Crystal	Symmetry	Case	Theory	Remark	Result
La6UO12	R-3, No. 148	missing La atom, in the growth regime where the defect forms most readily	ML-r²SCAN with HSE06 band edges	further charges may be stable	formation energy with Fermi level in mid gap 4.01 eV
Ba3Sr2Si2N6	C2/c, No. 15	missing Sr atom, in the growth regime where the defect forms most readily	ML-r²SCAN with HSE06 band edges	further charges may be stable	formation energy with Fermi level in mid gap 2.89 eV
RuGe	P213, No. 198	B dopant on a Ge site, in the growth regime where the defect forms most readily	ML-r²SCAN with HSE06 band edges	further charges may be stable	formation energy with Fermi level in mid gap 1.31 eV
KPmS2	R-3m, No. 166	missing S atom, in the growth regime where the defect forms most readily	ML-r²SCAN+rVV10 with HSE06 band edges	further charges may be stable	formation energy with Fermi level in mid gap -0.36 eV
Mg4Zn12SeS15	R3m, No. 160	missing S atom, in the growth regime where the defect forms most readily	ML-r²SCAN+rVV10 with HSE06 band edges	further charges may be stable	formation energy with Fermi level in mid gap 2.09 eV
AgVO3·H2O	Pnma, No. 62	Cr dopant on a vanadium site, in the growth regime where the defect forms most readily	ML-r²SCAN+rVV10 with HSE06 band edges	further charges may be stable	formation energy with Fermi level in mid gap 1.10 eV
benitoite-type BaSi4O9	-	B dopant on a Si site, in the growth regime where the defect forms most readily	ML-r²SCAN with HSE06 band edges	further charges may be stable	formation energy with Fermi level in mid gap 0.40 eV
ZnTiO3	R3c, No. 161	Ni at an interstitial site	an ML model of the study of a defect (r²SCAN, against HSE06's band edges, with one trapped carrier's self-interaction removed)	further charges may be stable	defect's formation energy in mid-gap, under the growth that favours it 0.58 eV
In13GaAs9P5	P-1	interstitial Na	an ML model of the study of a defect (r²SCAN, against HSE06's band edges)	further charges may be stable	defect's formation energy in mid-gap, under the growth that favours it 0.30 eV
LaBiSe3	P21/m, No. 11	H at an interstitial site, in the growth regime where the defect forms most readily	ML-r²SCAN with HSE06 band edges	further charges may be stable	formation energy with Fermi level in mid gap 1.25 eV
Mg2CdZnSe4	I-42m	Fe on Mg's site, in the growth that favours it most	ML-r²SCAN+rVV10 with HSE06 band edges	further charges may be stable	formation energy with Fermi level in mid gap 0.26 eV
RbInHfO4	P21/m, No. 11	missing O atom, in the growth regime where the defect forms most readily	ML-r²SCAN with HSE06 band edges	further charges may be stable	formation energy with Fermi level in mid gap 0.89 eV
ZnAlAsS	R3m	N on S's site, in the growth that favours it most	ML-r²SCAN with HSE06 band edges	further charges may be stable	formation energy with Fermi level in mid gap 1.99 eV
AgMg2AlSe4	I-42m, No. 121	Ag on the Mg site, in the growth regime where the defect forms most readily	ML-r²SCAN+rVV10 with HSE06 band edges	further charges may be stable	formation energy with Fermi level in mid gap 0.22 eV
SrZr3O4F6	Fm-3m, No. 225	missing Sr atom, in the growth regime where the defect forms most readily	ML-r²SCAN with HSE06 band edges	further charges may be stable	formation energy with Fermi level in mid gap 0.29 eV
TiSn3O8	Immm, No. 71	N dopant on an O site, in the growth regime where the defect forms most readily	ML-r²SCAN with HSE06 band edges	further charges may be stable	formation energy with Fermi level in mid gap 2.74 eV
sinoite (Si2ON2)	-	Cu at an interstitial site	an ML model of the study of a defect (r²SCAN, against HSE06's band edges)	further charges may be stable	defect's formation energy in mid-gap, under the growth that favours it 2.65 eV
Sr2GeO4	Fddd	As on Ge's site, in the growth that favours it most	ML-r²SCAN with HSE06 band edges	further charges may be stable	formation energy with Fermi level in mid gap -0.56 eV
CoP2	P21/c, No. 14	Si dopant on a P site, in the growth regime where the defect forms most readily	ML-r²SCAN with HSE06 band edges	further charges may be stable	formation energy with Fermi level in mid gap 0.87 eV
BiSbO4	P-1, No. 2	Si at an interstitial site	an ML model of the study of a defect (r²SCAN, against HSE06's band edges, with one trapped carrier's self-interaction removed)	further charges may be stable	defect's formation energy in mid-gap, under the growth that favours it 2.52 eV
Cu2CdGeS4	Pmn21, No. 31	Er dopant on a Cd site, in the growth regime where the defect forms most readily	ML-r²SCAN with HSE06 band edges	further charges may be stable	formation energy with Fermi level in mid gap 1.23 eV
MnSrTi2O6	I4mm, No. 107	Mn on the Ti site	an ML model of the study of a defect (r²SCAN, against HSE06's band edges)	further charges may be stable	defect's formation energy in mid-gap, under the growth that favours it -0.14 eV
Rb2CaH2F2	I4/mmm, No. 139	Y dopant on a Ca site, in the growth regime where the defect forms most readily	ML-r²SCAN with HSE06 band edges	further charges may be stable	formation energy with Fermi level in mid gap -0.23 eV
YWN3	C2/c, No. 15	Ag at an interstitial site, in the growth regime where the defect forms most readily	ML-r²SCAN with HSE06 band edges	further charges may be stable	formation energy with Fermi level in mid gap 1.61 eV